Machine-learning estimates for possibly hypothetical materials (not simulated directly):

ML-r²SCAN run on orthorhombic RuSn2Zr (Cmcm) (remark: probably metallic, and in good metals electrons carry most of the heat) finished: minimum lattice thermal conductivity = 0.68 W/(m K)
ML-r²SCAN run on hexagonal Fe3Ga (P6_3/mmc), neutral V_Fe, Fe-rich growth conditions finished: change of net moment = -2.2 μB
ML-r²SCAN run on tetragonal FePt3Sn2 (P4/mmm) finished: states at Fermi level with spin-orbit coupling = 0.46 per eV per atom
ML-r²SCAN run on tetragonal Al3Be32Cr12In3Mn2Nb (I-4m2) finished: size of the spin polarisation at Fermi level = 1 %